Rough figures, taken from calculations and perturbed at random

crystal  symmetry  system  theory  remark  result
monoclinic HfO2  P21/c  Ti on Hf's site next to a vacancy of Hf  approximate hybrid DFT (HSE06)  the host may rearrange around Ti_Hf–v_Hf(-1); the host may rearrange around Ti_Hf–v_Hf(-2); Ti_Hf–v_Hf can rearrange into a lower defect  transition level above valence band (-1/-2) 1.51 eV
monoclinic indium gallium zinc oxide  P2/m, no. 10  H_i–O_i complex, an ordered alloy  approximate hybrid DFT (HSE06)  -  transition level above valence band (+1/-1) 2.09 eV
β-trisilicon tetranitride  -  Al_Si–Ge_Si complex  approximate hybrid DFT (HSE06)  -  binding energy (positive if they attract) (Al_Si(-1) + Ge_Si(0) → Al_Si–Ge_Si(-1)) -0.02 eV
indium monophosphide  -  lithium diffusing interstitially, q = +1  approximate hybrid DFT (HSE06)  -  migration barrier (in all three dimensions) 0.34 eV